Estimates, from a fitted model

For each compound: ML-estimated Debye temperature θ_D [kelvin]; ML-estimated enthalpy of formation from the elements [eV/at.]; ML-estimated incompressibility [GPa]; ML-estimated melting point [K]; ML-estimated highest phonon frequency [cm^-1]
BaP₄Pd₂: 270, -0.72, 84, 1300, 420
Be₆CuO₁₄PdSr₅: 470, -2.72, 110, 1800, 970
Ca2Ta2S7: 280, -1.54, 54, 1400, 430
Hf₁₇S₁₅: 330, -1.55, 141, 2400, 320
Ge₂LaSi₂ (space group I4/mmm): 320, -0.43, 81, 1300, 380
Br₀.₁Ti₃.₉Cr: 340, -0.06, 121, 1600, 300
LaNi2P1.46Ge0.54: 390, -0.95, 116, 1700, 310
EuMo₂: 240, 0.09, 113, 1700, 240
Pb1.55Bi0.45Pd: 160, -0.27, 72, 780, 150
LaMg₁₂Os₄: 300, -0.07, 75, 1300, 340
B₃N: 1200, -0.51, 181, 2000, 1300
Zr2Ni0.2Pd0.8: 220, -0.49, 126, 1400, 230
Nb5VSn2GaIr: 330, -0.33, 174, 1800, 300
AgTe₂: 170, -0.05, 47.1, 800, 160
Cs₃ORb₅: 60, -0.39, 3.32, 410, 190
CeFePF₀.₃O₀.₇: 360, -2.13, 104, 1800, 520
Au0.39Cu0.61Te2: 200, -0.09, 44.9, 900, 170
Ti₃.₉₅Ni₂Rh₀.₀₅C: 430, -0.58, 180, 1800, 610
MgNi₂S₃: 360, -0.79, 85, 1300, 390
FeGeMg: 360, -0.21, 85, 1200, 310
CdDy₂Pb: 180, -0.57, 61, 1500, 140
TlZn2InSe4 (space group F-43m): 190, -0.68, 36.3, 1100, 230
Sn₀.₈Ge₀.₂Sb (space group R-3m): 210, -0.07, 48.4, 670, 140
Al₆CuDy₂Si₄: 410, -0.43, 88, 1200, 400
BaCuS₂: 270, -1.33, 51, 1300, 360
LiCoSb: 310, -0.34, 66, 1100, 350
C₆Co: 810, 0.30, 177, 1700, 1500
AsMg₂Tb (space group Cmcm): 310, -0.75, 58, 1500, 270
CuSi₂: 480, 0.00, 112, 1100, 430
Cu₃Pr₃S₈SbSc₄: 330, -1.72, 80, 1600, 330
CaIrYb₃: 150, -0.42, 40.4, 1100, 170
B₂Co₅Ta₂: 460, -0.41, 277, 1800, 610